Surrogate-model predictions

crystal  space group  case  functional  remark  result
wurtzite ZnO  P63mc  nearest-neighbor pair of substitutional C on the O sublattice and Al substituting for Zn  surrogate HSE06  -  binding energy (positive if they attract) (Al_Zn(+1) + C_O(0) → Al_Zn–C_O(+1)) -0.11 eV
monoclinic ZrO2  -  complex of substitutional La on the Zr sublattice and S replacing an O atom  ML-predicted HSE06  shallow levels aren't counted  transition level above valence band (+1/-1) 2.19 eV
4H-SiC  P63mc  Ni at an interstitial site directly beside an extra Cu atom between lattice sites  ML-predicted HSE06  -  binding energy with pair and constituents neutral 0.85 eV
cubic BAs  -  Mg_B-Li_i complex  surrogate HSE06  -  binding energy (positive if they attract) (between neutral defects) 2.67 eV
diamond-cubic Ge  Fd-3m  In on Ge's site next to Zn on Ge's site  surrogate HSE06  -  binding energy of the complex formed via In_Ge(-1) + Zn_Ge(-2) + h⁺ → In_Ge–Zn_Ge(-2) -0.27 eV
c-In2O3  -  F in place of one O atom paired with a Mn interstitial  ML-HSE06  -  binding energy at E_F = the host's own trapped hole's level -1.66 eV
α-Al2O3  R-3c  B on Al's site next to interstitial Ni  estimated HSE06  shallow levels aren't counted  +1/0 level relative to the VBM 4.23 eV
bulk 2H-WSe2  -  Ca-on-W substitution as a nearest neighbour of one P atom in place of a host Se atom  ML-estimated HSE06  -  Fermi-level-dependent binding energy at mid-gap 0.05 eV
cubic BN  -  Fe_B-Sb_B pair  ML-estimated HSE06  shallow levels aren't counted  charge transition level (+2/+1) below the conduction band minimum 3.35 eV
bulk 2H-MoS2  -  zinc on the molybdenum site beside lithium replacing a molybdenum atom  estimated HSE06  -  complex binding energy, Li_Mo(0) + Zn_Mo(0) → Li_Mo–Zn_Mo(0) 1.33 eV
zinc-blende SiGe  -  substitutional Mn on the Ge site as a nearest neighbour of the O interstitial, an ordered alloy  surrogate HSE06  -  neutral binding energy 0.59 eV
quartz-type GeO2  -  Nb_int [+3]  ML-predicted r2SCAN  -  hopping barrier for long-range diffusion 1.71 eV